{"formula": "Ti₁₇Co₁₂Sn₃Rh₄", "sg": "P4/mmm, No. 123", "xc": "ML-r2SCAN", "λ_dip (reflectance) [nm]": 614}
{"formula": "Nb₄N₂Te", "sg": "R3̄m, No. 166", "xc": "ML-r2SCAN", "λ_dip (reflectance) [nm]": 489}
{"formula": "ScAs₃Ga₂", "sg": "P6₃/mmc, No. 194", "xc": "ML-r2SCAN", "λ_dip (reflectance) [nm]": 541}
{"formula": "Ca₅Rh₄Ni", "sg": "P4/mmm, No. 123", "xc": "ML-r2SCAN", "λ_dip (reflectance) [nm]": 431}
{"formula": "ErPdAu4", "sg": "F-43m", "xc": "ML-r2SCAN", "λ_dip (reflectance) [nm]": 543}
{"formula": "Hf6Ti3Al2N7", "sg": "C2", "xc": "ML-r2SCAN", "λ_dip (reflectance) [nm]": 585}
{"formula": "CsCo₂Te₂", "sg": "I4/mmm, No. 139", "xc": "ML-r2SCAN", "λ_dip (reflectance) [nm]": 491}
{"formula": "Mg₂Ga₆As₅", "sg": "I4/mmm, No. 139", "xc": "ML-r2SCAN", "λ_dip (reflectance) [nm]": 588}
{"formula": "Ta₆NiIr", "sg": "Pm3̄, No. 200", "xc": "ML-r2SCAN", "λ_dip (reflectance) [nm]": 612}
{"formula": "Ba₂NiRhSi₄", "sg": "Amm2, No. 38", "xc": "ML-r2SCAN", "λ_dip (reflectance) [nm]": 503}
{"formula": "MnRu", "sg": "Pm3̄m, No. 221", "xc": "ML-r2SCAN", "λ_dip (reflectance) [nm]": 502}
{"formula": "MgCaRuNi", "sg": "F-43m", "xc": "ML-r2SCAN", "λ_dip (reflectance) [nm]": 453}
{"formula": "Sr₂Ag₃Ge", "sg": "Pmm2, No. 25", "xc": "ML-r2SCAN", "λ_dip (reflectance) [nm]": 665}
{"formula": "La₂Mn₇Al₁₂", "sg": "P6̄, No. 174", "xc": "ML-r2SCAN", "λ_dip (reflectance) [nm]": 478}
{"formula": "Y4Te5Se", "sg": "C2/m", "xc": "ML-r2SCAN+rVV10", "λ_dip (reflectance) [nm]": 436}
{"formula": "Y₄ScSe₇", "sg": "Cm, No. 8", "xc": "ML-r2SCAN", "λ_dip (reflectance) [nm]": 696}